Machine-learning estimates, not calculations

Calculations on YPt3(110) grown on WSi2(110) with surrogate r2SCAN+rVV10 yield a W_sep of 4.6 J/m^2. With surrogate r2SCAN+rVV10, we obtain for Ti2InN(0001) grown on Li2S(111) (remark: this method failed a lab check: work of separation) a W_sep of 1.1 J/m^2. With surrogate r2SCAN+rVV10, we obtain for a Mo(110) coating on TaB(101) (remark: this method has passed no lab check, and failed one on pairs that react) a W_sep of 4.6 J/m^2. Calculations on Im-3m Nb(110) on P4/mmm CuAu(001) with surrogate r2SCAN+rVV10 yield a W_sep of 3.9 J/m^2. Calculations on Ta(110) grown on KYS2(10-14) with surrogate r2SCAN+rVV10 (remark: this method failed a lab check: work of separation) yield a W_sep of 1.3 J/m^2. Calculations on RbCl(100) grown on CsF(100) with surrogate r2SCAN+rVV10 yield a W_sep of 0.2 J/m^2. With surrogate r2SCAN+rVV10, we obtain for Bi(01-12) grown on Ta(100) a W_sep of 3 J/m^2. With surrogate r2SCAN+rVV10, we obtain for P63/mmc Tl(0001) on P-31c Ti6O(10-10) a W_sep of 2.3 J/m^2.